Estimated by a model fitted to DFT

## 4H-SiC, Mn substituting for Si immediately neighbouring an interstitial C atom
ML-predicted HSE06 results
binding energy in the neutral charge state: 2.25 eV